# Learned estimates of DFT results for materials that may not exist (not first-principles results)

[ML-r²SCAN] PtCe [R-3m]: ε″ (interband, 0.5 eV) = 54
[ML-r²SCAN] RhRuMg₃La [Fmmm]: ε″ (interband, 0.5 eV) = 54
[ML-r²SCAN] TeOsP [Pnma]: ε″ (interband, 0.5 eV) = 5.2
[ML-r²SCAN] Ba2Zr3AuGe4 [P-4m2]: ε″ (interband, 0.5 eV) = 28.3
[ML-r²SCAN] TiTaMoRh [F-43m]: ε″ (interband, 0.5 eV) = 50
[ML-r²SCAN] Ga₃Co₂Ti₃ [R-3]: ε″ (interband, 0.5 eV) = 51
[ML-r²SCAN] Zn₆RuMn₅ [Cmmm]: ε″ (interband, 0.5 eV) = 54
[ML-r²SCAN] Ca₈SiTcGeRu [P2₁/m]: ε″ (interband, 0.5 eV) = 25.9
[ML-r²SCAN] AlPt₂Er₂ [Cmc2₁]: ε″ (interband, 0.5 eV) = 72
[ML-r²SCAN] Y12InCo6 [Im-3]: ε″ (interband, 0.5 eV) = 47
[ML-r²SCAN] Nb6AlGa [P4/mmm]: ε″ (interband, 0.5 eV) = 89
[ML-r²SCAN] In₂SrSi₂ [P6₃/mmc]: ε″ (interband, 0.5 eV) = 2.58